Formula, Space group, Method, Ionization potential [eV]
BrCl₃Se₄ (102) surface, #121, ML-r²SCAN, 6.45